Machine-learning estimates, not calculations

{"compound": "TaN(10-11) [P-6m2] on top of hexagonal AuSn(0001)", "method": "ML-r²SCAN+rVV10", "work of separation [J/m²]": 3.2}
{"compound": "hexagonal V2GaC(0001) on top of cubic NdZn(110)", "method": "ML-r²SCAN+rVV10", "work of separation [J/m²]": 3.21}
{"compound": "monoclinic Ni3Sn4(001) on top of cubic YbIn(100)", "method": "ML-r²SCAN+rVV10", "work of separation [J/m²]": 2.18}
{"compound": "tetragonal NbAs(101) on top of hexagonal MoC(10-10)", "method": "ML-r²SCAN+rVV10", "work of separation [J/m²]": 3.46}
{"compound": "hexagonal YCu5(0001) on top of cubic CdSe(100)", "method": "ML-r²SCAN+rVV10", "remark": "this method failed a lab check: work of separation", "work of separation [J/m²]": 1.99}
{"compound": "Im-3m W(110) on P21/c Co2Al9(011)", "method": "ML-r²SCAN+rVV10", "work of separation [J/m²]": 4.27}
{"compound": "I4/mmm Pt2Si(112) on Pmn21 WTe2(001)", "method": "ML-r²SCAN+rVV10", "work of separation [J/m²]": 0.76}
{"compound": "rhombohedral MoS2(0001) on top of rhombohedral Ba3V2O8(0001)", "method": "ML-r²SCAN+rVV10", "work of separation [J/m²]": 0.32}
{"compound": "tetragonal NbTe4(111) on top of trigonal Hf2N2S(0001)", "method": "ML-r²SCAN+rVV10", "remark": "this method failed a lab check: work of separation", "work of separation [J/m²]": 0.49}
{"compound": "orthorhombic YGe(111) on top of hexagonal LiPd(0001)", "method": "ML-r²SCAN+rVV10", "work of separation [J/m²]": 2.65}
{"compound": "cubic YNi2(100) on top of cubic NaBr(110)", "method": "ML-r²SCAN+rVV10", "remark": "this method failed a lab check: work of separation", "work of separation [J/m²]": 0.7}
{"compound": "TiAl(101) coating on BaO(001)", "method": "ML-r²SCAN+rVV10", "remark": "this method failed a lab check: a work of adhesion's change between two substrates", "work of separation [J/m²]": 1.12}
{"compound": "trigonal BaMg2As2(10-11) on top of hexagonal InN(10-10)", "method": "ML-r²SCAN+rVV10", "work of separation [J/m²]": 1.17}
{"compound": "TiAl(101) coating on LaPO4(001)", "method": "ML-r²SCAN+rVV10", "remark": "this method failed a lab check: a work of adhesion's change between two substrates", "work of separation [J/m²]": 1.15}
{"compound": "hexagonal Zr5Al3C(10-10) on top of rhombohedral RbSmO2(10-11)", "method": "ML-r²SCAN+rVV10", "remark": "this method failed a lab check: work of separation", "work of separation [J/m²]": 0.99}
{"compound": "cubic LaPt2(110) on top of cubic Ta(110)", "method": "ML-r²SCAN+rVV10", "work of separation [J/m²]": 3.86}
{"compound": "trigonal BaMg2P2(0001) on top of rhombohedral KNdS2(0001)", "method": "ML-r²SCAN+rVV10", "work of separation [J/m²]": 0.37}
{"compound": "Cmmm Ta5B6(010) on R-3m BaTiF6(10-10)", "method": "ML-r²SCAN+rVV10", "remark": "this method failed a lab check: work of separation", "work of separation [J/m²]": 0.63}
{"compound": "monoclinic TaTe2(20-1) on top of cubic ZrRu(110)", "method": "ML-r²SCAN+rVV10", "work of separation [J/m²]": 1.85}
{"compound": "tetragonal HfH2(101) on top of hexagonal Zr(10-11)", "method": "ML-r²SCAN+rVV10", "work of separation [J/m²]": 3.1}
{"compound": "hexagonal Co(10-10) on top of rhombohedral RbLaO2(0001)", "method": "ML-r²SCAN+rVV10", "remark": "this method failed a lab check: work of separation", "work of separation [J/m²]": 0.49}
{"compound": "Cmce Ba2PdF6(100) on Pa-3 PtAs2(100)", "method": "ML-r²SCAN+rVV10", "work of separation [J/m²]": 0.83}
{"compound": "cubic GeTe(100) on top of cubic InSb(100)", "method": "ML-r²SCAN+rVV10", "work of separation [J/m²]": 0.52}
{"compound": "cubic Ge(111) on top of rhombohedral RbSmO2(10-11)", "method": "ML-r²SCAN+rVV10", "work of separation [J/m²]": 0.76}
{"compound": "P-4m2 AlGaAs2(112) [zincblende (110)] on I4mm Pb2ZrTiO6(100) [perovskite (110)]", "method": "ML-r²SCAN+rVV10", "work of separation [J/m²]": 1.61}
{"compound": "cubic Ge(100) on top of cubic ZnGa2O4(100)", "method": "ML-r²SCAN+rVV10", "work of separation [J/m²]": 1.54}
{"compound": "cubic K(110) on top of tetragonal TiGa3(101)", "method": "ML-r²SCAN+rVV10", "work of separation [J/m²]": 1.07}
{"compound": "R-3m PtCoO2(01-12) on I4/mmm Sm2O2Te(103)", "method": "ML-r²SCAN+rVV10", "remark": "this method failed a lab check: work of separation", "work of separation [J/m²]": 1.51}
{"compound": "tetragonal Sn(100) on top of rhombohedral KLaO2(0001)", "method": "ML-r²SCAN+rVV10", "remark": "this method failed a lab check: work of separation", "work of separation [J/m²]": 0.3}
{"compound": "tetragonal CuAl2(101) on top of orthorhombic LaRhO3(001)", "method": "ML-r²SCAN+rVV10", "remark": "this method failed a lab check: work of separation", "work of separation [J/m²]": 3.25}
{"compound": "cubic ScPd3(111) on top of hexagonal WC(10-10)", "method": "ML-r²SCAN+rVV10", "work of separation [J/m²]": 3.71}
{"compound": "tetragonal LaOF(100) on top of orthorhombic LaYO3(100)", "method": "ML-r²SCAN+rVV10", "work of separation [J/m²]": 1.34}